Properties predicted by machine learning (not first-principles results):

1. amorphous Ge44Pb24Hf21Si11 oxide: ML-r²SCAN+rVV10 (remark: a learned potential made the glass) formation energy -2.29 eV/atom